Machine-learning estimates, not calculations

| formula | system | method | result |
|---|---|---|---|
| theta-Al2O3 | aluminum-site strontium adjacent to vanadium at an interstitial site | ML-HSE06 | pair binding energy for Sr_Al′ + vanadium_i^× ⇌ (Sr_Al-vanadium_i)′ (positive = bound) 0.4 eV |
| quartz-type GeO2 | nearest-neighbour pair of the P-on-O substitution and substitutional La on the Ge site | ML-predicted HSE06 | defect-pair binding energy for La_Ge(-1) + P_O(-1) → La_Ge–P_O(-2) -0.45 eV |